Estimated by a model fitted to DFT

We ran ML-estimated r2SCAN+rVV10 on L10 MnPt(001) deposited on tetragonal Y2BiO2(001) and found that its work of separation is 2.95 J m-2. We ran ML-estimated r2SCAN+rVV10 on P-3m1 Sb2Te(0001) on P6/mmm NdGa2(0001) and found that its work of separation is 2.04 J m-2. When bcc Nb(110) deposited on cubic BaSnO3(110) is calculated with ML-estimated r2SCAN+rVV10 (remark: this method failed a lab check: work of separation), the work of separation is 3.35 J m-2. We ran ML-estimated r2SCAN+rVV10 on P6/mmm MgB2(10-10) on Pm-3m Ti3AlC(111) and found that its work of separation is 5.37 J m-2. When P63/mcm Ti5Si3(10-11) on P63/mmc TaS2(0001) is calculated with ML-estimated r2SCAN+rVV10, the work of separation is 2.58 J m-2. We ran ML-estimated r2SCAN+rVV10 on I41/amd HfSiO4(100) on P42/mnm GeO2(100) and found that its work of separation is 0.33 J m-2. When a film of Al(111) on N-terminated TaN(10−12) (tungsten carbide structure) is calculated with ML-estimated r2SCAN+rVV10 (remark: this method has passed no lab check, and failed one on pairs that react), the work of separation is 2.53 J m-2. We ran ML-estimated r2SCAN+rVV10 on P-3m1 Sb2Te(0001) on P-6m2 TaN(10-11) and found that its work of separation is 2.52 J m-2. When C49 ZrSi2(021) deposited on cubic Cu3Au(110) is calculated with ML-estimated r2SCAN+rVV10, the work of separation is 2.87 J m-2. We ran ML-estimated r2SCAN+rVV10 on orthorhombic In4Se3(010) deposited on rhombohedral RbLaS2(10-14) and found that its work of separation is 0.26 J m-2. When scheelite-type HfGeO4(112) deposited on rhombohedral RbSmO2(0001) is calculated with ML-estimated r2SCAN+rVV10, the work of separation is 0.69 J m-2. When I4/mmm WSi2(001) on Fd-3m Lu2Ti2O7(100) is calculated with ML-estimated r2SCAN+rVV10 (remark: this method failed a lab check: work of separation), the work of separation is 1.73 J m-2. We ran ML-estimated r2SCAN+rVV10 on a film of Ba(110) on ZnTiO3(10−14) (ilmenite structure) (remark: this method failed a lab check: a work of adhesion's change between two substrates) and found that its work of separation is 1.55 J m-2. We ran ML-estimated r2SCAN+rVV10 on tetragonal KAgO(101) deposited on columbite MgNb2O6(100) and found that its work of separation is 1.27 J m-2. When hexagonal Ta2GaC(0001) deposited on tetragonal Sn(110) is calculated with ML-estimated r2SCAN+rVV10, the work of separation is 3.2 J m-2. When P63/mmc Mo2GaC(10-10) on P63/mmc Zn(0001) is calculated with ML-estimated r2SCAN+rVV10, the work of separation is 1.86 J m-2.